Estimated by a model fitted to DFT

3C-SiC, complex of a Hf_C substitution and Sc substituting for Si by ML-estimated HSE06 => complex binding energy, Hf_C(+2) + Sc_Si(+1) → Hf_C–Sc_Si(+3) 1.72 eV
monoclinic HfO2, carbon substituting for hafnium paired with manganese replacing a hafnium atom by ML-estimated HSE06 => binding energy (Fermi level at the conduction band's bottom) -1.44 eV
2H-MoS2, first-neighbour pair formed by the Ta_Mo substitutional defect and the Sb_Mo substitutional defect by estimated HSE06 => complex binding energy, Sb_Mo(-1) + Ta_Mo(-1) + h⁺ → Sb_Mo–Ta_Mo(-1) -0.15 eV
wurtzite GaN, Mo replacing a Ga atom next to substitutional Sn on the Ga sublattice by surrogate HSE06 => Fermi-level-dependent binding energy at mid-gap -0.35 eV
monoclinic Ga2O3, substitutional S on the O sublattice beside K in place of one Ga atom by ML-HSE06 => fixed-charge binding energy for K_Ga(0) + S_O(+2) → K_Ga–S_O(+2) 3.53 eV